Machine-learning estimates, not calculations

surrogate HSE06 gives Mg in place of one Si atom next to an extra, interstitial O atom in diamond cubic Si a charge-conserving binding energy for Mg_Si(-2) + O_i(0) → Mg_Si–O_i(-2) of 0.11 eV.
ML-HSE06 gives the Sr_Ga-V_As pair in In0.5Ga0.5As, with In and Ga in alternate (001) planes (the real alloy is mostly random) a binding energy, neutral complex from neutral partners of 1.64 eV.
estimated HSE06 gives a nearest-neighbor pair of a Li interstitial and an O atom occupying an As site in zinc-blende GaAs a neutral complex dissociation energy of 1.33 eV.
estimated HSE06 predicts that a single Na atom replacing Si and the Be_i defect on neighbouring sites in α-quartz SiO2 (space group P3221) (remark: shallow levels aren't counted) has a E(-1/-3) − E_VBM of 6.63 eV.